Task: estimate the ML-r2SCAN+rVV10 result for (Cl3)(PF6) (C2).
Answer: formation energy from the elements -1.90 eV/atom

Task: estimate the ML-r2SCAN result for the (001) surface of Y4C5 (Pbam).
Answer: γ_surf 1.35 J/m^2

Task: estimate the ML-r2SCAN and HSE06 result for PtLaSbO6 (P312, trigonal).
Answer: static dielectric constant 12.9

Q: What does ML-r2SCAN give for Ta2SrN3 (Pmmn, orthorhombic)?
A: The estimated band gap Eg is 0.00 eV.

Q: What does ML-r2SCAN give for ordered Zr0.5Ti0.5Sb0.5P0.5 (P-3m1, trigonal)?
A: The plasma frequency ωp is 2.31 eV.

Task: estimate the ML-r2SCAN result for Cd2V2O7 (C2/m).
Answer: static dielectric constant 12.6

Q: What does ML-r2SCAN give for W3Ta3BaN9 (P31m, trigonal)?
A: The estimated band gap Eg is 0.00 eV.

Task: estimate the ML-HSE06 result for non-crystalline silicon aluminum scandium oxynitride (Si0.47Al0.47Sc0.06O1.198N0.358) (remark: a learned potential made the glass).
Answer: estimated energy gap including band tails 4.44 eV

Q: What does ML-r2SCAN+U give for MgPtV2O8 (C2/m) (at 300 K)?
A: The κL (isotopically pure) is 10.5 W/(m·K).

Q: What does ML-r2SCAN+rVV10 with HSE06 band edges give for Ge on As's site in As4Se3S3 (Pmc21) (in the growth that favours it most) (remark: further charges may be stable)?
A: The formation energy with the Fermi level at midgap is 0.52 eV.

Task: estimate the ML-HSE06 result for Fe4Te3AsP3Se (P21/c).
Answer: high-frequency dielectric constant 18.3

Q: What does ML-r2SCAN give for a Hf5Sn3 contact on AlGaAs2(110)?
A: The interface energy is 0.26 J/m^2.

Q: What does ML-r2SCAN give for Ni4MnSr2Sb3 (P-4m2, tetragonal)?
A: The plasma frequency ωp is 2.93 eV.

Task: estimate the ML-r2SCAN result for Ba5B3O9GeN (C2221, orthorhombic).
Answer: G-modulus 27.3 GPa

Q: What does ML-HSE06 give for Zr2Hf3CaSe3S4 (P-4, tetragonal)?
A: The estimated band gap Eg is 0.00 eV.

Task: estimate the ML model of the study of adsorption in HSE06 (starting from r2SCAN's structures) result for a (0001)-oriented surface of Zr2Mo3N2 (P-6m2, hexagonal).
Answer: E_ads of CO (HSE06) -2.39 eV

Task: estimate the ML-r2SCAN result for Ba10V9In4Te3Ru6 (P4mm).
Answer: estimated band gap Eg 0.00 eV

Task: estimate the ML-HSE06 result for Zn3Ti16Sr12BaO48 (P-1, triclinic).
Answer: estimated band gap Eg 3.72 eV

Task: estimate the ML-r2SCAN result for a neutral O vacancy defect in Ru4Cr3ScY8O24 (P-1, triclinic) (O-rich growth conditions).
Answer: defect formation enthalpy ΔHf 4.69 eV

Task: estimate the ML-HSE06 result for HgMn2Lu2K2O8 (I-42d, tetragonal).
Answer: estimated band gap Eg 2.18 eV

Task: estimate the ML model of the study of adsorption in HSE06+D4 (starting from r2SCAN's structures) result for a (100)-oriented surface of NiMg6 (P-1, triclinic).
Answer: energy of adsorption of chlorine from D4-corrected HSE06 -2.28 eV

Task: estimate the ML-r2SCAN+rVV10 result for a (01-18)-oriented surface of Pb2CaBr6 (R-3m, rhombohedral).
Answer: IP 6.86 eV

Q: What does ML-HSE06 give for ScLaO4 (Pbcn)?
A: The high-frequency dielectric constant is 4.08.

Task: estimate the ML-r2SCAN result for LiScP2S6 (P-31c).
Answer: estimated band gap Eg 2.59 eV